Estimates from a network trained on simulations for real and hypothetical materials:

ordered Mg0.25Zn0.75O [Pmn2_1, No. 31], N_O, in the growth regime where the defect forms most readily; ML-r2SCAN with HSE06 band edges (remark: further charges may be stable); E_form at the VBM (q = +1) 1.91 eV
MgB2C2 [Cmce], Ge on Mg's site; ML-HSE06 (remark: further charges may be stable); donor ionization energy (0/+1) 1.14 eV
TbBe2Si2 [I4/mmm, No. 139]; ML-r2SCAN; interband part of Im ε(ω) at a photon energy of 2 eV 17.9
Cl2Si2Bi [P4/mbm]; ML-r2SCAN+rVV10; reflectance at a wavelength of 633 nm 32.1 %
amorphous Mo97Si3 oxide; ML-r2SCAN+rVV10 (remark: a learned potential made the glass); mean cation coordination number 5.09
Ca3Mg9Zn2 [Immm, No. 71]; ML-r2SCAN; interband part of Im ε(ω) at a photon energy of 3 eV 4.97
Dy2Ni3Ga [Pmm2, No. 25]; ML-r2SCAN; ε2 at 633 nm 20.3
Pr2ZnTe2Se2 [P-6, No. 174]; ML-r2SCAN+rVV10 shifted to the HSE06 gap; theoretical maximum power conversion efficiency of a 0.5 μm thick solar cell from direct absorption 18.6 %
Zr6IrNi2 [P-62m, No. 189]; ML-r2SCAN; ⟨ε2^inter⟩ (800–2500 nm) 53.4
SrPdAu2Ge [Imm2, No. 44]; ML-r2SCAN; reflectance at a wavelength of 450 nm 49.3 %
Y6Ge3P2H6O23 [C2/c, No. 15]; ML-r2SCAN; combined IR intensity of all vibrational modes 30896 km/mol
Mg3TaO5 [Cm, No. 8]; ML-r2SCAN; polaron binding energy for electrons 239 meV
La2Pd2Cu [Cmmm]; ML-r2SCAN; interband part of Im ε(ω) at a photon energy of 1 eV 29.6
RbPd2O3 [R-3m, No. 166]; ML-r2SCAN; band strength A of the most intense IR absorption 1236 km/mol
ScZrTa3Os5 [P-31m]; ML-r2SCAN; Poisson's ratio (μ) 0.309
MgCuSiGeF12 [I4_1/amd, No. 141], at a temperature of 300 K; ML-r2SCAN+U; tunnelling contribution as a percentage of thermal conductivity 25.6